ML estimates:

ML-r2SCAN+rVV10 run on a-Ga61Se25S14 (remark: a learned potential made the glass) finished: formation energy = -0.37 eV/atom
ML-r2SCAN+rVV10 run on a-Al2O3-GeO2-SiO2-SrO (molar ratio 24.2:39.8:28.6:7.5) (remark: a learned potential made the glass) finished: formation energy = -2.64 eV/atom
ML-r2SCAN+rVV10 run on amorphous Se35Al23In22Ga20 oxide (remark: a learned potential made the glass) finished: formation energy = -1.93 eV/atom
ML-r2SCAN+rVV10 run on a-Ta2O5-TeO2 (molar ratio 37.9:62.1) (remark: a learned potential made the glass) finished: formation energy = -2.23 eV/atom
ML-r2SCAN+rVV10 run on a-SnO2-Al2O3 (molar ratio 90.1:9.9) (remark: a learned potential made the glass) finished: formation energy = -1.96 eV/atom
ML-r2SCAN+rVV10 run on a-Si0.92B0.08O0.94N0.68 (remark: a learned potential made the glass) finished: formation energy = -2.02 eV/atom
ML-r2SCAN+rVV10 run on a-Si0.46Y0.28Al0.26O1.01N0.48 (remark: a learned potential made the glass) finished: formation energy = -2.65 eV/atom
ML-r2SCAN+rVV10 run on amorphous Sn79S21 oxide (remark: a learned potential made the glass) finished: formation energy = -1.74 eV/atom
ML-DFT (r2SCAN) run on Cu68Ni19Ti13 amorphous alloy (remark: a learned potential made the glass) finished: formation energy = -0.01 eV/atom
ML-r2SCAN+rVV10 run on a-GeO2-P2O5-Al2O3 (molar ratio 93.6:3.7:2.7) (remark: a learned potential made the glass) finished: formation energy = -1.83 eV/atom
ML-r2SCAN+rVV10 run on amorphous Al63Ni31K6 oxide (remark: a learned potential made the glass) finished: formation energy = -2.78 eV/atom
ML-r2SCAN+rVV10 run on a-TiO2-HfO2-Nb2O5 (molar ratio 72.8:18.5:8.7) (remark: a learned potential made the glass) finished: formation energy = -3.30 eV/atom
ML-r2SCAN+rVV10 run on amorphous Si37Hf36Zn27 oxide (remark: a learned potential made the glass) finished: formation energy = -2.96 eV/atom
ML-r2SCAN+rVV10 run on a-SiO2-HfO2-Ga2O3-La2O3 (molar ratio 40.7:35.8:15.4:8) (remark: a learned potential made the glass) finished: formation energy = -3.08 eV/atom
ML-r2SCAN+rVV10 run on a-ZnO-ZrO2-GeO2 (molar ratio 78:14:8) (remark: a learned potential made the glass) finished: formation energy = -1.96 eV/atom
ML-r2SCAN+rVV10 run on amorphous Ti67Ge33 oxynitride with 24% N (remark: a learned potential made the glass) finished: formation energy = -2.38 eV/atom
ML-r2SCAN+rVV10 run on a-SiO2-Lu2O3 (molar ratio 88.3:11.7) (remark: a learned potential made the glass) finished: formation energy = -3.10 eV/atom
ML-r2SCAN+rVV10 run on amorphous C28H26Mo31N15 at 2.686 g/cm³ (remark: a learned potential made the glass) finished: formation energy = 0.10 eV/atom
ML-r2SCAN+rVV10 run on a-Te72Ag18Ca10 (remark: a learned potential made the glass) finished: formation energy = -0.13 eV/atom
ML-r2SCAN+rVV10 run on amorphous W oxynitride with 85% N (remark: a learned potential made the glass) finished: formation energy = -0.75 eV/atom
ML-r2SCAN+rVV10 run on amorphous Co39Ge34Nb27 oxide (remark: a learned potential made the glass) finished: formation energy = -2.14 eV/atom
ML-r2SCAN+rVV10 run on a-Zr0.61Si0.33B0.06O1.2N0.51 (remark: a learned potential made the glass) finished: formation energy = -2.73 eV/atom
ML-DFT (r2SCAN) run on Mg45W29Y26 amorphous alloy (remark: a learned potential made the glass) finished: formation energy = 0.27 eV/atom
ML-r2SCAN+rVV10 run on amorphous Al78Zr9Si7La6 oxide (remark: a learned potential made the glass) finished: formation energy = -3.29 eV/atom
ML-r2SCAN+rVV10 run on a-Te54N43O3 (2.690 g/cc) (remark: a learned potential made the glass) finished: formation energy = 0.26 eV/atom
ML-r2SCAN+rVV10 run on a-Ta2O5-Y2O3 (molar ratio 87:13) (remark: a learned potential made the glass) finished: formation energy = -3.13 eV/atom
ML-r2SCAN+rVV10 run on amorphous Si56Ge22B22 oxide (remark: a learned potential made the glass) finished: formation energy = -2.59 eV/atom
ML-DFT (r2SCAN) run on Fe74Ti18P8 amorphous alloy (remark: a learned potential made the glass) finished: formation energy = -0.07 eV/atom
ML-DFT (r2SCAN) run on Co55Zr32B13 amorphous alloy (remark: a learned potential made the glass) finished: formation energy = -0.14 eV/atom
ML-r2SCAN+rVV10 run on amorphous Sn55Se34Zn11 oxide (remark: a learned potential made the glass) finished: formation energy = -1.52 eV/atom
ML-r2SCAN+rVV10 run on a-ZnO-SnO2-MgO (molar ratio 52:41:7) (remark: a learned potential made the glass) finished: formation energy = -1.75 eV/atom
ML-r2SCAN+rVV10 run on a-Al71Se22Si7 (remark: a learned potential made the glass) finished: formation energy = -0.19 eV/atom